ML estimates for real and hypothetical materials:

Calculations on 2L-HfTeSe with ML-r2SCAN+rVV10 (remark: this method failed a lab check) yield a work of separation of 0.29 J/m². With ML-r2SCAN+rVV10, we obtain for 2L-Ru3SeBr7 (remark: this method failed a lab check) a work of separation of 0.27 J/m². With ML-r2SCAN+rVV10, we obtain for 2L-Ag2WS4 (remark: this method failed a lab check) a work of separation of 0.23 J/m². With ML-r2SCAN+rVV10, we obtain for 2L-SrB2P6 (remark: this method failed a lab check) a work of separation of 0.37 J/m². Calculations on 2L-BiSbTe3 with ML-r2SCAN+rVV10 (remark: this method failed a lab check) yield a work of separation of 0.31 J/m². With ML-r2SCAN+rVV10, we obtain for 2L-SnAs2Se4 (remark: this method failed a lab check) a work of separation of 0.33 J/m². Calculations on 2L-AlOBr with ML-r2SCAN+rVV10 (remark: this method failed a lab check) yield a work of separation of 0.22 J/m². Calculations on bilayer NaW2O2Br6 with ML-r2SCAN+rVV10 (remark: this method failed a lab check) yield a work of separation of 0.24 J/m². With ML-r2SCAN+rVV10, we obtain for 2L-TiTeSe4 (remark: this method failed a lab check) a work of separation of 0.29 J/m². With ML-r2SCAN+rVV10, we obtain for 2L-MoZnTeO6 (remark: this method failed a lab check) a work of separation of 0.54 J/m². With ML-r2SCAN+rVV10, we obtain for bilayer Nb2GeS2 in the 1T phase (remark: this method failed a lab check) a work of separation of 0.41 J/m². Calculations on two-layer BiCl3 (bulk space group 12) with ML-r2SCAN+rVV10 (remark: this method failed a lab check) yield a work of separation of 0.19 J/m². With ML-r2SCAN+rVV10, we obtain for 2L-CrNi2Te4 (remark: this method failed a lab check) a work of separation of 0.50 J/m². With ML-r2SCAN+rVV10, we obtain for the Cr bilayer (remark: this method failed a lab check) a work of separation of 0.40 J/m². With ML-r2SCAN+rVV10, we obtain for two-layer TiCl3 (bulk space group 151) (remark: this method failed a lab check) a work of separation of 0.19 J/m². With ML-r2SCAN+rVV10, we obtain for 2L-NaB2Se6 (remark: this method failed a lab check) a work of separation of 0.30 J/m². With ML-r2SCAN+rVV10, we obtain for 2L-ZnCl(OH) (remark: this method failed a lab check) a work of separation of 0.34 J/m². With ML-r2SCAN+rVV10, we obtain for bilayer PdAlSe (remark: this method failed a lab check) a work of separation of 0.38 J/m². With ML-r2SCAN+rVV10, we obtain for 2L-MnCoSe4 (remark: this method failed a lab check) a work of separation of 0.45 J/m². With ML-r2SCAN+rVV10, we obtain for 2L-V2CoSe6 (remark: this method failed a lab check) a work of separation of 0.38 J/m². With ML-r2SCAN+rVV10, we obtain for bilayer CuTeBr (remark: this method failed a lab check) a work of separation of 0.32 J/m². With ML-r2SCAN+rVV10, we obtain for 2L-ZnC4H2O4(H2O)2 (remark: this method failed a lab check) a work of separation of 0.62 J/m². With ML-r2SCAN+rVV10, we obtain for 2L-MnBr2 (remark: this method failed a lab check) a work of separation of 0.20 J/m². Calculations on 2L-TaS2Br2 with ML-r2SCAN+rVV10 (remark: this method failed a lab check) yield a work of separation of 0.22 J/m².